However they are worded, all statements below give machine-learned estimates of the named method's results, not calculations or measurements. Some random noise has been added.

According to ML-estimated DFT-HSE06, the binding energy (neutral pair from neutral constituents, positive if bound) for a complex of Cu at an interstitial site and O-site H in alpha-quartz silica equals 2.73 eV.
If you need the association energy (neutral defects, energy released on pairing) for Ca substituting for Ge next to interstitial vanadium in zinc-blende Si0.5Ge0.5 (F-43m, compositionally ordered alloy), ML-estimated DFT-HSE06 gives 1.8 eV.
The work of separation (relaxed, with the impurity staying on whichever surface gives the lower energy) for an overlayer of Ag(001) on PtCoO2(01-12) with C at a coverage of 0.60 ML at the buried interface (remark: not checked against measurements), according to ML-estimated DFT-r2SCAN, is about 0.27 J m-2.
For the binding energy E_b for neutral defects (energy cost of separating the pair) for fluorine substituting for oxygen paired with a vanadium interstitial in bixbyite In2O3 (Ia-3, cubic), the ML-estimated DFT-HSE06 value is -0.5 eV.
